1. Ba2InGaO6 [Fm-3m]: ML-DFT-r2SCAN absorptance averaged over the solar spectrum in the opaque limit 71 %
2. R-3m RbTbS2(10-14) on C2/c Nb2O5(001): ML-r2SCAN+rVV10 shortest nearest-neighbor distance across the interface 2.3 Å
3. NiS₂O₆F₂ [#147], at 300 K: ML-r2SCAN+rVV10 50% thermal conductivity accumulation frequency 54 cm^-1
4. YGa₂(0001)/FePt(101) interface: ML-r2SCAN+rVV10 CPD -1.1 eV
5. Ni₉H₄Se₂O₁₈ [#21]: ML-r2SCAN+U+rVV10 energetic preference for ferromagnetism over the lowest-lying alternative ordering -33 meV per magnetic atom
6. Cu₆Ga₉Ho₁₀Y₆ [#129]: ML-DFT-r2SCAN imaginary part of the dielectric constant due to interband transitions at 0.5 eV 54
7. Sr₃As₄(010) on ZnO(101̄0): ML-r2SCAN+rVV10 with HSE06 band edges conduction-band offset (Sr₃As₄ minus ZnO) 0.8 eV
8. P6/mmm AlB2(10-11) on P42/mnm SnO2(110): ML-r2SCAN+rVV10 shortest nearest-neighbor distance across the interface 1.5 Å
9. GaCuLa [#189]: ML-DFT-r2SCAN imaginary part of the dielectric constant due to interband transitions at 1.25 eV 35
10. GaCo₅Ti₄ [#123]: ML-DFT-r2SCAN longitudinal acoustic velocity 6.4 km/s
11. RuCr₁₂Ge₃ [#47]: ML-DFT-r2SCAN CIELAB lightness 80
12. CoZnRbP₂O₈ [#2]: ML-DFT-r2SCAN energy separation between the two highest valence bands 0.01 eV
13. AlSiPt10 [P4mm]: ML-DFT-r2SCAN minimum reflectance of the dip 59 %
14. Fe₄Mn₃HfSb₄ [#166]: ML-DFT-r2SCAN magnitude of the spin polarisation of the Fermi-level density of states 26 %
15. MnMgAsS₆ [#163]: ML-r2SCAN+U maximum plasma frequency 1.7 eV
16. NiMoO4 [I41/a], (001) surface, from the bulk band edges: ML-DFT-r2SCAN electron affinity χ 5.2 eV
17. MnSr₂GeO₆ [#225]: ML-r2SCAN+rVV10 shifted to the HSE06 gap direct absorption onset at α = 10 μm⁻¹ 3.1 eV
18. Na2CdSnS4 [Pmn21]: ML-r2SCAN+rVV10 hole density-of-states effective mass 2.5 m_e
19. C₃H₅LiO₂ [#14]: ML-r2SCAN+rVV10 Poisson ratio (ν) 0.30
20. Ir₆Cd₃Zn₁₄Sc₂Pr₃ [#82]: ML-DFT-r2SCAN imaginary part of the dielectric constant due to interband transitions at 1.5 eV 25
21. PtLiSbS₂ [#29]: ML-r2SCAN+rVV10 volume 19 Å³ per atom
22. Ag₄Cu₉Zn₃Ba₈ [#194]: ML-DFT-r2SCAN ρ_calc 6.2 g/cc
23. V₃Ti₄Ta₂Si₃ [#12]: ML-DFT-r2SCAN resistivity–mean free path product along the worst axis 26 ×10⁻¹⁶ Ω m²
24. La4Pt3 [R-3c]: ML-DFT-r2SCAN ρλ 34 ×10⁻¹⁶ Ω m²
25. O₁₉H₁₂ClS [#2]: ML-r2SCAN+rVV10 shifted to the HSE06 gap long-wavelength refractive-index anisotropy 0.05
26. Pd₉Ga₂Zn₃Zr₄Mg₆ [#8]: ML-DFT-r2SCAN volume-normalised absorption cross-section of a small spherical particle in water over 700–1350 nm 5.3 μm²/μm³
27. Ca13Ti2Ni21Sb18Pd9 [R-3m]: ML-r2SCAN+rVV10 Young's modulus 117 GPa
28. Cu5Sn2Te7 [C2]: ML-DFT-r2SCAN average interband dielectric loss factor ε″ over the 800–2500 nm band 8
29. Mn₇Rb₃O₁₃ [#146]: ML-r2SCAN+U separation of the two highest valence bands in the VBM spin channel 0.01 eV
30. Rb₃GeNO₃F₆ [#194]: ML-DFT-r2SCAN electron effective mass along [001] 8 m_e
31. NiTbAs [#216]: ML-DFT-r2SCAN mean phonon frequency 148 cm^-1
32. Fe₁₂Cl₇O₁₀F₇ [#4]: ML-r2SCAN+U energy distance to the next-lowest conduction band with the same spin orientation 0.0 eV